Machine-learning estimates, not calculations

When Be on the C site paired with a C vacancy carrying total charge -2 in C (diamond-cubic) is calculated with surrogate r2SCAN, the migration enthalpy is 4.89 eV.
We ran ML-predicted r2SCAN on In_Ta–V_Ta pair in Ta (bcc) and found that its migration barrier is 1 eV.
When F migration by the interstitial mechanism in Al2O3 (C2/m) (θ-phase, charge +1) is calculated with surrogate r2SCAN, the migration barrier is 1.33 eV.
We ran ML-r2SCAN on interstitial Co atoms in charge state 0 in AlAs (F-43m) (zinc-blende) and found that its rate-limiting migration barrier is 0.44 eV.
When interstitial Ca, q = +2 in GaSb (F-43m) (zinc-blende) is calculated with ML-predicted HSE06, the diffusion barrier is 1.29 eV.
When Si(i) in the 0 charge state in SnO (tetragonal) is calculated with estimated r2SCAN, the migration enthalpy is 0.92 eV.
We ran estimated r2SCAN on Ge atom at an interstitial site in the +4 charge state in LaAlO3 (rhombohedral) and found that its migration energy is 1.78 eV.
We ran estimated r2SCAN on O-site Br with an adjacent O vacancy with charge +3 in TiO2 (I41/amd) (anatase) and found that its migration barrier is 1.99 eV.
We ran surrogate r2SCAN on Re_i in the -1 charge state in zinc-blende ZnSe and found that its migration barrier is 1.14 eV.
We ran ML-predicted r2SCAN on vacancy-mediated Nb diffusion in ZrO2 (P42/nmc) (tetragonal, on Zr's site, paired with a vacancy of Zr, charge -3) and found that its migration energy is 3.37 eV.
We ran surrogate r2SCAN on Sc-site Fe with an adjacent Sc vacancy [+2] in bixbyite Sc2O3 and found that its activation energy for migration is 3.01 eV.
We ran ML-r2SCAN on O hopping via vacancies in SiC (P63mc) (4H, on Si's site, paired with a vacancy of Si, charge -2) and found that its migration enthalpy is 6.14 eV.
We ran surrogate HSE06 on the +4 state of diffusing Hf interstitials in ZnTe (F-43m) (zinc-blende) and found that its activation energy for migration is 1.64 eV.
We ran estimated DFT (r2SCAN) on diffusion of interstitial vanadium in α-quartz germanium oxide (P3₁21, no. 152) (q = +3) and found that its migration barrier is 0.9 eV.
We ran surrogate r2SCAN on Si_O with a neighbouring V_O carrying total charge 0 in HfO2 (P21/c) (monoclinic) and found that its migration barrier is 2.86 eV.
When the -2 state of Sn_Zn + V_Zn complex in ZnO (wurtzite) is calculated with estimated r2SCAN, the long-range migration barrier is 1.34 eV.
We ran ML-r2SCAN on diffusing Ga interstitials, q = +3 in Cu2O (cuprite) and found that its diffusion barrier is 0.58 eV.
We ran ML-predicted HSE06 on La_Ga + V_Ga complex carrying total charge -3 in Ga2O3 (C2/m) (β-phase) and found that its activation energy for migration is 2.25 eV.
We ran ML-predicted r2SCAN on Hf substituting Al and migrating via a Al vacancy in the -2 charge state in AlN (wurtzite) and found that its migration enthalpy is 2.75 eV.
We ran ML-predicted r2SCAN on Ti migration by the interstitial mechanism in MgO (Fm-3m) (rock-salt, charge 0) and found that its rate-limiting migration barrier is 0.66 eV.
We ran surrogate HSE06 on interstitial Mn diffusion in CdTe (F-43m) (zinc-blende, charge +1) and found that its energy barrier for diffusion (excluding formation) is 0.46 eV.
We ran surrogate r2SCAN on the C_O–V_O complex, q = +2 in La2O3 (P-3m1) (hexagonal) and found that its migration barrier is 0.98 eV.
When interstitial Ta [+2] in ZnS (F-43m) (zinc-blende) is calculated with surrogate r2SCAN, the long-range migration barrier is 1.22 eV.